At the ML-DFT (r2SCAN) level, Ba2Gd(CO3)2F3 (Pbcn) shows a hole mass of 16.0 m_e.

According to ML-DFT (r2SCAN), GaO6PTi (P42nm, No. 102) has a hole mass of 1.65 m_e.

At the ML-DFT (r2SCAN) level, O5TaV (Pnma, No. 62) shows a hole mass of 2.91 m_e.

At the ML-HSE06 with spin-orbit coupling where it matters, averaged at 300 K, over all directions level, CaBePb2Se4 (P1) (carriers: both) shows a mean hole mass in HSE06 of 0.42 mₑ.

At the ML-r²SCAN+U+rVV10 level, Co(NO3)2·2H2O (P21/c, No. 14) shows a hole mass of 11.6 m_e.

According to ML-HSE06 with spin-orbit coupling where it matters, averaged at 300 K, over all directions, Cu2BeGeSe2S2 (P1) has a mean hole mass in HSE06 of 0.64 mₑ.

According to ML-r²SCAN+rVV10, Cs2HfIAt5 (R32) has a hole mass of 0.94 m_e.

According to ML-r²SCAN+rVV10, CsCuRbS4Ta (P-1, No. 2) has a hole mass of 4.2 m_e.

According to ML-DFT (r2SCAN), K4O5Ru (C2, No. 5) has a hole mass of 25.1 m_e.

According to ML-r²SCAN+rVV10, H6O4S3Si5 (C2/c, No. 15) has a hole mass of 4.7 m_e.

At the ML-DFT (r2SCAN) level, B2Mg3N4 (P212121, No. 19) shows a hole mass of 3.5 m_e.

At the ML-r²SCAN+U level, Ge2NiO7Si (P42/m, No. 84) shows a hole mass of 7.6 m_e.

At the ML-DFT (r2SCAN) level, Ba3LiCrMo2S11 (R3c) shows a hole mass of 2.57 m_e.

At the ML-r²SCAN+rVV10 level, Cl8H2RbRh (P-1, No. 2) shows a hole mass of 5.4 m_e.

At the ML-r²SCAN+rVV10 level, Cl6LuNaRb2 (P63mc, No. 186) shows a hole mass of 3.8 m_e.

At the ML-r²SCAN+rVV10 level, Br5Rb2Sc (P-1, No. 2) shows a hole mass of 3.7 m_e.

According to ML-r²SCAN+U+rVV10, GdLu3Mo3O18W (P-1, No. 2) has a hole mass of 9.6 m_e.

At the ML-r²SCAN, averaged at 300 K, over all directions level, Ca2B5O9Cl·H2O (P1, No. 1) shows a mean hole mass of 7.3 mₑ.

According to ML-DFT (r2SCAN), Gd5O12TcZn (P63/m, No. 176) has a hole mass of 4.3 m_e.

According to ML-DFT (r2SCAN), CaMo3O10 (P21/c, No. 14) has a hole mass of 5.3 m_e.

At the ML-DFT (r2SCAN) level, B3CaH12K (Pna21, No. 33) shows a hole mass of 5.1 m_e.

According to ML-r²SCAN+rVV10, C7H6N2O2S (R3, No. 146) has a hole mass of 8.1 m_e.

At the ML-r²SCAN+rVV10 level, AtCl4Cs (I4/mcm, No. 140) shows a hole mass of 15.3 m_e.

At the ML-DFT (r2SCAN) level, BGaNa2O4 (P21/c, No. 14) shows a hole mass of 10.2 m_e.